Surrogate-model predictions

## P4/mbm Hf3Ge2(100) on Pm-3m K3AuO(100)
ML-r2SCAN+rVV10 results
remark: this method failed a lab check: work of separation
W_sep: 1.11 J m-2

## R-3m PdCoO2(01-12) on Fm-3m PaAs(100)
ML-r2SCAN+rVV10 results
W_sep: 2.65 J m-2

## Fd-3m Ca2Nb2O7(110) on F-43m InAs(110)
ML-r2SCAN+rVV10 results
W_sep: 0.38 J m-2

## film of NiMnSb(110) [F-43m] on PtSi(100) [Pnma]
ML-r2SCAN+rVV10 results
W_sep: 2.38 J m-2

## film of Zr3AlN(021) [Cmcm] on Nd2O2Te(103) [I4/mmm]
ML-r2SCAN+rVV10 results
remark: this method failed a lab check: work of separation
W_sep: 1.6 J m-2

## I4/mmm In(101) on P-421m AgYTe2(001)
ML-r2SCAN+rVV10 results
remark: this method failed a lab check: work of separation
W_sep: 0.49 J m-2

## Fm-3m Al(110) on I41/a CaMoO4(101)
ML-r2SCAN+rVV10 results
remark: this method failed a lab check: work of separation
W_sep: 0.92 J m-2

## film of Rb2PtCl6(111) [Fm-3m] on InSe(0001) [P-6m2]
ML-r2SCAN+rVV10 results
W_sep: 0.23 J m-2

## film of BeO(10-10) [P63mc] on Mg3Sb2(0001) [P-3m1]
ML-r2SCAN+rVV10 results
W_sep: 1.03 J m-2

## R-3m BaTiF6(10-10) on P41212 SiO2(001)
ML-r2SCAN+rVV10 results
W_sep: 1.6 J m-2

## Fm-3m LaS(100) on Pm-3m PrB6(111)
ML-r2SCAN+rVV10 results
W_sep: 1.2 J m-2

## Pnnm Pd2B(010) on Pm-3m KMgH3(110)
ML-r2SCAN+rVV10 results
remark: this method failed a lab check: work of separation
W_sep: 1.59 J m-2

## Fm-3m BaF2(110) on I-42d AgGaS2(101)
ML-r2SCAN+rVV10 results
W_sep: 0.45 J m-2

## film of Nd(0001) [P63/mmc] on NbGa3(112) [I4/mmm]
ML-r2SCAN+rVV10 results
W_sep: 2.68 J m-2

## film of CsS(010) [Immm] on Li2S(111) [Fm-3m]
ML-r2SCAN+rVV10 results
W_sep: 0.26 J m-2

## film of Na2S(111) [Fm-3m] on CdO(100) [Fm-3m]
ML-r2SCAN+rVV10 results
W_sep: 0.48 J m-2

## Fm-3m Ag(110) on Fm-3m PrH2(110)
ML-r2SCAN+rVV10 results
W_sep: 1.65 J m-2

## Pm-3m TiRe(111) on Pm-3m SmRh(111)
ML-r2SCAN+rVV10 results
W_sep: 4.26 J m-2

## film of CuSe2(001) [Pnnm] on Pt2Ge(10-11) [P-62m]
ML-r2SCAN+rVV10 results
W_sep: 1.52 J m-2

## film of Pt3Te4(0001) [R-3m] on K2PtS2(011) [Immm]
ML-r2SCAN+rVV10 results
remark: this method failed a lab check: work of separation
W_sep: 0.41 J m-2

## P63/mmc Mo2GaC(10-12) on P-6m2 TaN(10-10)
ML-r2SCAN+rVV10 results
W_sep: 2.33 J m-2

## film of ZrPtGe(100) [Pnma] on ZrTe3(10-1) [P21/m]
ML-r2SCAN+rVV10 results
W_sep: 3.03 J m-2

## film of MgPd(100) [Pm-3m] on AgInTe2(001) [I-42d]
ML-r2SCAN+rVV10 results
remark: this method failed a lab check: work of separation
W_sep: 1.89 J m-2

## film of CrN(100) [Fm-3m] on CuRhO2(10-11) [R-3m]
ML-r2SCAN+rVV10 results
W_sep: 2.29 J m-2

## film of HgIn(11-20) [R-3m] on MnAs(10-10) [P63/mmc]
ML-r2SCAN+rVV10 results
W_sep: 1.16 J m-2

## Sr-terminated SrSnO3(010) (orthorhombic perovskite structure)/Pt3Sn(111) interface
ML-r2SCAN+rVV10 results
remark: this method failed a lab check: a work of adhesion's change between two substrates
W_sep: 1.23 J m-2

## B-terminated ScB2(11−21) (aluminium diboride structure)/Ag(001) interface
ML-r2SCAN+rVV10 results
remark: this method has passed no lab check, and failed one on pairs that react
W_sep: 2.22 J m-2

## film of ScGe2(021) [Cmcm] on TaSi2(0001) [P6422]
ML-r2SCAN+rVV10 results
W_sep: 2.68 J m-2

## P4/mmm NbIr(100) on I-42d CuGaSe2(110)
ML-r2SCAN+rVV10 results
remark: this method failed a lab check: work of separation
W_sep: 2.67 J m-2

## film of TiO(20-1) [C2/m] on RhSi(100) [P213]
ML-r2SCAN+rVV10 results
W_sep: 2.58 J m-2

## film of PdGa(100) [P213] on Nb2Se(001) [C2/m]
ML-r2SCAN+rVV10 results
W_sep: 1.44 J m-2

## film of YB12(111) [Fm-3m] on Nb2GaC(0001) [P63/mmc]
ML-r2SCAN+rVV10 results
W_sep: 7.99 J m-2